a Mn₇P(100) slab [Im-3m] was studied in ML-r2SCAN meta-GGA, where its surface energy equals 1.43 J/m².
Within ML-r²SCAN+rVV10, NbSi₂(0001) covered by Cu(001) (remark: this method failed a lab check) is found to have a work of separation of 3.53 J/m².
Within ML-HSE06 + spin-orbit coupling, AlₓGa₁₋ₓSb (x = 0.5)/InAs₀.₁₈₇₅P₀.₆₂₅Sb₀.₁₈₇₅ grown on GaAs(001) (remark: this method failed a lab check) is found to have an electron barrier from the first layer into the second of -0.34 eV.
Within ML-HSE06, on the structure from r²SCAN+U, CrPuAsO6 [P42nm] is found to have an electronic permittivity in HSE06 of 4.92.
an O₆Se₂Sn(011) slab [P2₁/c] (from the bulk band edges) was studied in ML-r2SCAN meta-GGA, where its ionization energy equals 8.18 eV.
Strontium vacancy hopping in perovskite BiO₃Sr (ion charge: 2, path: the easiest) was studied in ML-r²SCAN on a learned potential's paths, where its migration barrier equals 2.09 eV.
Within ML-r²SCAN+rVV10, an As₂Au₂Ba(11-1) slab [P2₁/m] is found to have a surface energy of 0.72 J/m².
Within ML-r²SCAN+U, BaNi₂O₆Sr [Cmcm] (remark: without LO-TO splitting) is found to have a highest zone-center phonon of 684 cm⁻¹.
Within ML-r²SCAN+rVV10, amorphous Te₅₇S₃₃Ga₅W₅ (remark: a learned potential made the glass) is found to have a Young's modulus of 20.0 GPa.
an InPdTi₄(101) slab [P4/mmm] was studied in ML-RPBE, where its adsorption energy of H by RPBE equals -0.85 eV.
ordered Mg₀.₅Zn₀.₅S [I-42d] (temperature: 300) was studied in ML-r²SCAN+rVV10, where its mean lattice thermal conductivity with one isotope of each element at 300 K by the Boltzmann equation in r2SCAN equals 15.9 W/(m K).
Within ML-r2SCAN meta-GGA, the (10-11) surface of CaMg4O5 [P-6m2] is found to have a surface energy of 1.44 J/m².